Machine-learning estimates, not calculations

According to ML-HSE06 hybrid DFT, a N(P)-Sc(In) pair in zinc-blende indium phosphide (space group F4̄3m, no. 216) has a binding energy (positive if they attract) (Fermi level at the valence band's top) of 0.2 eV.